Estimates, from a fitted model

For each compound: ML-estimated a-axis lattice constant [Å]; ML-estimated formation enthalpy [eV/atom]; ML-estimated bulk modulus [GPa]
tetragonal europium tantalum arsenide Eu₃Ta₂As₆ (I4/mmm, tetragonal): 5.063 -1.0 65
cubic potassium rubidium gold chloride KRb₂AuCl₆ (Fm-3m, cubic): 9.36 -1.5 15
VCu2AgSe4 (P-42m): 5.933 -0.46 32
hexagonal Tb-Y-Pt compound Tb₈Y₃Pt (P6₃mc, hexagonal): 10.61 -0.30 45
rhombohedral barium iron fluoride BaFeF₆ (R-3m, rhombohedral): 7.21 -3.0 51
cubic zirconium niobium nitride Zr₀.₃₈Nb₀.₆₂N (Fm-3m, cubic): 4.291 -1.5 270
trigonal niobium sulfide Nb₁₇S₁₈ (P3₁21, trigonal): 3.674 -1.1 170
trigonal Cs₃Bi₁.₇₅Sb₀.₂₅Br₉ (P-3m1, trigonal): 8.48 -1.4 13
rhombohedral Gd-Ni-Fe compound GdNi₂.₉₄Fe₀.₀₆ (R-3m, rhombohedral): 5.046 -0.34 130
tetragonal silver yttrium selenide AgYSe₂ (I-42d, tetragonal): 7.07 -1.4 54
tetragonal erbium indium germanide Er₂InGe₂ (P4/mbm, tetragonal): 7.41 -0.75 76
hexagonal Nd-Ga-Rh compound NdGaRh₄ (P6/mmm, hexagonal): 5.278 -0.55 160
rhombohedral strontium rhodium oxide Sr₉Rh₈O₂₄ (R-3c, rhombohedral): 5.657 -2.0 150
cubic Co-Mn-Ga compound Co₀.₅₄MnGa₂.₄₆ (Fm-3m, cubic): 7.95 -0.25 110
hexagonal lithium cesium chromium oxide LiCsCrO₄ (P6₃, hexagonal): 5.854 -2.1 25
SrSmPO (P4/nmm): 4.241 -2.5 80
hexagonal Er-Cd-Ir compound Er₁₀Cd₃Ir (P6₃/mmc, hexagonal): 9.71 -0.37 62
hexagonal RbMnCl₃ (rubidium manganese trichloride) (P6₃/mmc, hexagonal): 6.76 -1.9 21
tetragonal Sr₀.₈₉Rb₀.₀₅Sn₀.₀₆Fe₁.₈Os₀.₂As₂ (I4/mmm, tetragonal): 3.996 -0.56 69
Ti4.952Si2.83Ge0.05Se0.168 (P63/mcm): 7.69 -0.8 140
cubic erbium nickel cobalt antimonide ErNi₀.₈₁Co₀.₁₉Sb (F-43m, cubic): 7.09 -0.9 100
tetragonal SeHg₄In₈ (I4/mmm, tetragonal): 8.97 -0.11 45
tetragonal HfAsSe (P4/nmm, tetragonal): 3.789 -1.2 110
tetragonal barium vanadium iron sulfide Ba₃V₀.₇Fe₀.₃S₄.₈ (I4/mcm, tetragonal): 11.35 -2.0 45
tetragonal O₁₂W (I4/mmm, tetragonal): 7.76 -0.30 14
rhombohedral Ru₄Ba₇F₂O₁₅ (R-3m, rhombohedral): 6.40 -2.4 90
K0.5Sr0.5Fe2As2 (I4/mmm): 3.881 -0.48 56
Sr3TiP2O9 (Pm-3m): 5.638 -3.2 110
BaEr2MnS5 (I4/mcm): 8.43 -2.1 65
cubic Er-Rh-Mg compound Er₃.₈₁RhMg₁.₁₉ (F-43m, cubic): 13.60 -0.44 63
hexagonal lutetium indium oxide Lu₂InO (P6₃/mmc, hexagonal): 3.769 -1.8 110
hexagonal calcium tantalum oxide Ca₄Ta₂O₉ (P6₃/m, hexagonal): 6.31 -3.4 120